Surrogate-model predictions

diamond-cubic Ge, complex of a substitutional Ru impurity and a substitutional Si impurity (Ru_{Ge}–Si_{Ge}); estimated HSE06 hybrid DFT (remark: shallow levels aren't counted); transition level above valence band (+2/+1) 0.22 eV
3C-SiC (F-43m), Be on C's site next to Hf on C's site; ML-estimated HSE06 hybrid DFT (remark: shallow levels aren't counted); transition level above valence band (+2/+1) 0.52 eV
monoclinic Ga2O3, complex of Zr replacing Ga and the N interstitial (Zr_{Ga}–N_{i}); ML-predicted HSE06 hybrid DFT (remark: shallow levels aren't counted); transition level above valence band (+3/+2) 0.76 eV
corundum (Al2O3), complex of Mg replacing Al and the Mn interstitial (Mg_{Al}–Mn_{i}); ML-estimated HSE06 hybrid DFT (remark: shallow levels aren't counted); transition level above valence band (+2/+1) 2.2 eV